# Output of a DFT surrogate for real and hypothetical materials (not first-principles results)

We ran an ML model of a dielectric-dependent hybrid with spin–orbit coupling on the junction between La0.5Y0.5InO3 and SrZrO3, (001) orientation, at the in-plane lattice constant of SrTiO3 (remark: this method failed a lab check) and found that its conduction-band edge of SrZrO3 above that of La0.5Y0.5InO3 is 0.3 eV. When the junction between CaZr0.25Ti0.75O3 and La0.5Bi0.5ScO3, (001) orientation, at the in-plane lattice constant of SrTiO3 is calculated with an ML model of a dielectric-dependent hybrid with spin–orbit coupling (remark: this method failed a lab check), the conduction-band edge of La0.5Bi0.5ScO3 above that of CaZr0.25Ti0.75O3 is 0.7 eV. We ran an ML model of a dielectric-dependent hybrid with spin–orbit coupling on LaScO3/LaAl0.5Y0.5O3 on PbTiO3(001) (remark: this method failed a lab check) and found that its conduction-band edge of LaAl0.5Y0.5O3 above that of LaScO3 is 0.4 eV. When β-AlGaO3/β-Al0.5In0.25Ga1.25O3 on β-Al0.25In0.25Ga1.5O3(−201) is calculated with an ML model of a dielectric-dependent hybrid with spin–orbit coupling (remark: this method failed a lab check), the conduction-band edge of β-Al0.5In0.25Ga1.25O3 above that of β-AlGaO3 is -0.5 eV. We ran an ML model of a dielectric-dependent hybrid with spin–orbit coupling on the junction between NaTaO3 and CaHf0.5Ti0.5O3, (001) orientation, at the in-plane lattice constant of NaTaO3 (remark: this method failed a lab check) and found that its conduction-band edge of CaHf0.5Ti0.5O3 above that of NaTaO3 is 0.6 eV. When the junction between AgTa0.5Nb0.5O3 and KTa0.5Nb0.5O3, (001) orientation, at the in-plane lattice constant of SrTiO3 is calculated with an ML model of a dielectric-dependent hybrid with spin–orbit coupling (remark: this method failed a lab check), the conduction-band edge of KTa0.5Nb0.5O3 above that of AgTa0.5Nb0.5O3 is -0.1 eV. We ran an ML model of a dielectric-dependent hybrid with spin–orbit coupling on the junction between BaSn0.25Ti0.75O3 and SrHfO3, (001) orientation, at the in-plane lattice constant of BaZrO3 (remark: this method failed a lab check) and found that its conduction-band edge of SrHfO3 above that of BaSn0.25Ti0.75O3 is 2.5 eV. When the junction between PbHf0.75Ti0.25O3 and LaGa0.5Sc0.5O3, (001) orientation, at the in-plane lattice constant of SrTiO3 is calculated with an ML model of a dielectric-dependent hybrid with spin–orbit coupling (remark: this method failed a lab check), the conduction-band edge of LaGa0.5Sc0.5O3 above that of PbHf0.75Ti0.25O3 is 2.5 eV. When the junction between CaHfO3 and BiScO3, (001) orientation, at the in-plane lattice constant of Ba0.5Ca0.5Sn0.75Ti0.25O3 is calculated with an ML model of a dielectric-dependent hybrid with spin–orbit coupling (remark: this method failed a lab check), the conduction-band edge of BiScO3 above that of CaHfO3 is -1.9 eV. When the junction between La0.5Bi0.5ScO3 and LaAl0.75Sc0.25O3, (001) orientation, at the in-plane lattice constant of SrTiO3 is calculated with an ML model of a dielectric-dependent hybrid with spin–orbit coupling (remark: this method failed a lab check), the conduction-band edge of LaAl0.75Sc0.25O3 above that of La0.5Bi0.5ScO3 is 1.4 eV. We ran an ML model of a dielectric-dependent hybrid with spin–orbit coupling on the junction between β-AlIn0.25Ga0.75O3 and β-AlGaO3, (−201) orientation, at the in-plane lattice constant of β-Ga2O3 (remark: this method failed a lab check) and found that its conduction-band edge of β-AlGaO3 above that of β-AlIn0.25Ga0.75O3 is 0.2 eV. When the junction between CaHf0.5Ti0.5O3 and KNbO3, (001) orientation, at the in-plane lattice constant of K0.5Na0.5Ta0.75Nb0.25O3 is calculated with an ML model of a dielectric-dependent hybrid with spin–orbit coupling (remark: this method failed a lab check), the conduction-band edge of KNbO3 above that of CaHf0.5Ti0.5O3 is -1.7 eV. We ran an ML model of a dielectric-dependent hybrid with spin–orbit coupling on SrHfO3/CaZrO3 on Ba0.5Sr0.5ZrO3(001) (remark: this method failed a lab check) and found that its conduction-band edge of CaZrO3 above that of SrHfO3 is -0.4 eV. We ran an ML model of a dielectric-dependent hybrid with spin–orbit coupling on the junction between β-Al0.25In0.5Ga1.25O3 and β-(Al0.75Ga0.25)2O3, (010) orientation, at the in-plane lattice constant of β-In0.25Ga1.75O3 (remark: this method failed a lab check) and found that its conduction-band edge of β-Al1.5Ga0.5O3 above that of β-Al0.25In0.5Ga1.25O3 is 1.6 eV. When the junction between Ba0.5Pb0.5TiO3 and KSbO3, (001) orientation, at the in-plane lattice constant of GdScO3 is calculated with an ML model of a dielectric-dependent hybrid with spin–orbit coupling (remark: this method failed a lab check), the conduction-band edge of KSbO3 above that of Ba0.5Pb0.5TiO3 is -2.2 eV. We ran an ML model of a dielectric-dependent hybrid with spin–orbit coupling on the junction between LaInO3 and SrHfO3, (001) orientation, at the in-plane lattice constant of SrZr0.75Hf0.25O3 (remark: this method failed a lab check) and found that its conduction-band edge of SrHfO3 above that of LaInO3 is 0.9 eV. When the junction between BaTiO3 and SrHfO3, (001) orientation, at the in-plane lattice constant of PrScO3 is calculated with an ML model of a dielectric-dependent hybrid with spin–orbit coupling (remark: this method failed a lab check), the conduction-band edge of SrHfO3 above that of BaTiO3 is 2.4 eV. When the junction between β-(Al0.25Ga0.75)2O3 and β-(Al0.625Ga0.375)2O3, (−201) orientation, at the in-plane lattice constant of β-Ga2O3 is calculated with an ML model of a dielectric-dependent hybrid with spin–orbit coupling (remark: this method failed a lab check), the conduction-band edge of β-Al1.25Ga0.75O3 above that of β-Al0.5Ga1.5O3 is 0.7 eV. When the junction between KNbO3 and La0.5Y0.5Al0.5Sc0.5O3, (001) orientation, at the in-plane lattice constant of NdScO3 is calculated with an ML model of a dielectric-dependent hybrid with spin–orbit coupling (remark: this method failed a lab check), the conduction-band edge of La0.5Y0.5Al0.5Sc0.5O3 above that of KNbO3 is 3.4 eV. When AgNbO3/Ba0.5Sr0.5Zr0.75Sn0.25O3 on SrTiO3(001) is calculated with an ML model of a dielectric-dependent hybrid with spin–orbit coupling (remark: this method failed a lab check), the conduction-band edge of Ba0.5Sr0.5Zr0.75Sn0.25O3 above that of AgNbO3 is 2.6 eV. We ran an ML model of a dielectric-dependent hybrid with spin–orbit coupling on the junction between KTa0.5Nb0.5O3 and Ba0.5Pb0.5TiO3, (001) orientation, at the in-plane lattice constant of NdScO3 (remark: this method failed a lab check) and found that its conduction-band edge of Ba0.5Pb0.5TiO3 above that of KTa0.5Nb0.5O3 is 0.1 eV. We ran an ML model of a dielectric-dependent hybrid with spin–orbit coupling on PbTiO3/SrZrO3 on SrHf0.5Sn0.5O3(001) (remark: this method failed a lab check) and found that its conduction-band edge of SrZrO3 above that of PbTiO3 is 2.1 eV. We ran an ML model of a dielectric-dependent hybrid with spin–orbit coupling on the junction between CaSnO3 and La0.5Y0.5ScO3, (001) orientation, at the in-plane lattice constant of LaAl0.5Ga0.5O3 (remark: this method failed a lab check) and found that its conduction-band edge of La0.5Y0.5ScO3 above that of CaSnO3 is 1.9 eV. When the junction between La0.5Bi0.5Sc0.5In0.5O3 and CaSnO3, (001) orientation, at the in-plane lattice constant of KNbO3 is calculated with an ML model of a dielectric-dependent hybrid with spin–orbit coupling (remark: this method failed a lab check), the conduction-band edge of CaSnO3 above that of La0.5Bi0.5Sc0.5In0.5O3 is -0.8 eV.